# Estimates from a network trained on simulations for known or invented materials (not calculations)

## V2IrAl (space group Fm-3m, no. 225)
ML-r²SCAN results
resistivity at 300 K: 32.9 μΩ cm

## GaSb/Al0.4375Ga0.5625As0.25Sb0.75 on InAs(001)
ML-HSE06 + spin-orbit coupling results
remark: this method failed a lab check
hole barrier from the first layer into the second: 0.28 eV

## Ru3Al/amorphous ZrO2 interface, with 7 O/nm² at the interface
ML-r²SCAN results
remark: a learned potential made the glass; this method failed a lab check
effective work function: 4.70 eV

## Se-Ga-Te-Al-Sb glass (31 at.% Ga, 9 at.% Te, 7 at.% Al and 5 at.% Sb, balance Se)
an ML model of a learned potential results
density: 4.64 g/cm³

## LaAg6BiSe2S4 (space group Cmm2, no. 35)
ML-r²SCAN results
hole mass: 0.65 m_e

## non-crystalline Ni-W-La (31 at.% W and 9 at.% La, balance Ni)
ML-r²SCAN results
remark: a learned potential made the glass; the modulus is about 15% above a fully relaxed glass's
Young's modulus: 120 GPa

## Sc2GeF5 (space group C2/c, no. 15)
ML-r²SCAN and r²SCAN+rVV10 results
static dielectric constant: 11.4

## monolayer TiS3/VN(100) interface
ML-r²SCAN+rVV10 with HSE06 band edges results
remark: this method failed a lab check
electron barrier: 0.11 eV

## cubic VN(100)/cubic AlP(100), coincidence cell 2
ML-r²SCAN+rVV10 results
remark: this method failed a lab check
work of separation: 1.42 J/m²

## Sr2AlSiP (space group P2_1/m, no. 11), P vacancy defect, optimal growth conditions for forming the defect
ML-r²SCAN with HSE06 band edges results
remark: further charges may be stable
formation energy with Fermi level in mid gap: 0.20 eV

## Cd2Si2AsSb3 (space group C2)
an ML model of an optimally tuned hybrid with spin-orbit coupling results
predicted band gap: 0.74 eV

## Sc(0001)/W2C(101) stack
ML-r²SCAN+rVV10 results
remark: this method failed a lab check
work of separation: 4.48 J/m²

## LaCoGa (space group P4/nmm, no. 129), La–Co exchange defect, charge: 0
ML-r²SCAN results
energy to exchange two nearby atoms: 3.22 eV

## CsNbI6 (01-12) (space group R3, no. 146)
ML-r²SCAN+rVV10 results
surface energy: 0.18 J/m2

## CsNbWO6 (space group Cc, no. 9), substitutional Te on the Cs site
ML-r²SCAN with HSE06 band edges results
remark: further charges may be stable
transition level above valence band (0/-1): 3.31 eV

## GeO2 (space group P3121), Al on Ge's site
an ML model of the study of a defect (r²SCAN, against HSE06's band edges, with one trapped carrier's self-interaction removed) results
remark: further charges may be stable
defect's formation energy in mid-gap, under the growth that favours it: 1.46 eV

## KAgV2Te2O12 (space group Cc, no. 9)
ML-r²SCAN+U results
predicted band gap: 1.63 eV

## NiSnF6 (space group R-3), (01-12) surface, from the bulk band edges
ML-r²SCAN+U results
ionization potential: 9.83 eV

## interface of In0.6875Al0.125Ga0.1875As0.1875P0.8125 with InAsP (P fraction 0.375) on a (001) InP substrate
ML-HSE06 + spin-orbit coupling results
remark: this method failed a lab check
hole barrier from the first layer into the second: -0.28 eV

## Pnma YF3(111) on R-3m NaErS2(10-14)
ML-r²SCAN+rVV10 with HSE06 band edges results
remark: 4f levels left out
valence offset (film less substrate): -4.98 eV

## Zn2AlCr3Te8 (space group R-3m), at 300 K
ML-r²SCAN results
isotopically pure lattice thermal conductivity: 8.5 W/(m K)

## Ba5Sb2OSe (space group P4/mmm, no. 123), calculated at 300 K
ML-r²SCAN results
isotopically pure lattice thermal conductivity: 1.04 W/(m K)

## TiRh4Al5 (space group P4/mmm, no. 123)
ML-r²SCAN results
plasma frequency: 3.37 eV

## CoAl(110)/Li2O(110) stack
ML-r²SCAN+rVV10 results
remark: this method failed a lab check
work of separation: 1.28 J/m²

## amorphous Ge54Si41Nb5 oxide
ML-r²SCAN+rVV10 results
remark: a learned potential made the glass
density: 3.08 g/cm³

## ZnCd4HgS6 (space group Imm2)
ML-r²SCAN results
shear modulus: 18.2 GPa

## rhombohedral RbHoS2(10-14)/β′-TaRu(101)
ML-r²SCAN+rVV10 results
remark: this method failed a lab check
work of separation: 1.56 J/m²

## amorphous Si66Al34 oxynitride with 11% N
ML-HSE results
remark: a learned potential made the glass
predicted gap with tail states: 5.04 eV

## W6GaC (3-2-12) (space group R-3, no. 148)
ML-r²SCAN results
adsorption energy of H2O by r2SCAN: -0.82 eV

## CaRhSn (space group Pnma, no. 62)
ML-r²SCAN results
remark: without LO-TO splitting
highest zone-center phonon: 218 cm-1

## Ca5Ga4BiAu4Se (space group R-3m, no. 166)
ML-r²SCAN results
plasma frequency: 3.43 eV

## MnSnWO6 (space group P-31c)
ML-r²SCAN+U results
hole mass: 4.3 m_e